Tl2Se5 in P212121 by ML-r2SCAN+rVV10 -> hole DOS effective mass 3.72 mₑ